Rough figures, taken from calculations and perturbed at random.

We report the approximate r²SCAN (VASP, relaxed, k points: 6) n-SBH change for the Ga-doped a-Ti$_{0.50}$(Si,Ge)0.50/Si$_{0.5}$Ge$_{0.5}$ contact (sample 9, dopant on Ge site 3 in plane 5, with 3 Ge and 1 Si neighbors) as 0.8 eV.
With exchange and correlation described by approximate HSE06, the acceptor ionization energy (0/-) for the (C$_{\mathrm{i}}$ + P$_{\mathrm{C}}$) complex in 4H-SiC (remark: P_C–C_i(0) is lower with its parts further apart) is 2.4 eV.
What does approximate HSE06 give for the energy barrier for migration along [0 0 1] of B hopping between interstitial positions in polar orthorhombic HfO$_2$ (triply positive)? about 0.9 eV.
For the SiO$_2$ (100) (P4$_1$2$_1$2)/AlAs (110) (F$\bar{4}$3m) heterojunction, approximate r²SCAN+rVV10 with HSE06 band edges gives the electron barrier from AlAs into SiO$_2$ as 2.83 eV.
Q: What is the approximate HSE06 complex binding energy (> 0 is attractive) for neutral pair from neutral constituents for the (V$_{\mathrm{Ga}}$ + Al$_{\mathrm{Ga}}$) complex in wurtzite GaN? A: about 0.57 eV.
At the approximate r²SCAN level, the migration barrier for 3D diffusion for Be hopping between interstitial positions in diamond-cubic C (doubly positive) is about 1.1 eV.
The lowest energy found relative to the nearest-neighbour configuration for defects 4.37 Å apart in charge state -1 that approximate r²SCAN assigns to the (Ga$_{\mathrm{Al}}$ + Ca$_{\mathrm{Al}}$) complex in w-AlN is -0.01 eV.
Going by approximate r²SCAN, the upper limit on E$_{mig}$ for 3D diffusion for migration of the C$_{\mathrm{O}}$–V$_{\mathrm{O}}$ pair in α-quartz SiO$_2$ (doubly negative) (remark: The r2SCAN search in the smaller supercell gave a path whose top lies 0.4 eV above this path's highest saddle in that same cell; In r2SCAN a form with the empty site further from the guest, or the host further rearranged, lies up to 0.8 eV below the lowest compact form; The r2SCAN search in 72 sites also met a path whose top is at only about 4.2 eV; The lowest form's or the saddle's largest moves, in the smaller cell and then in HSE06, add up to over 0.8 Å, so HSE06's value is less sure) should be about 5.03 eV.
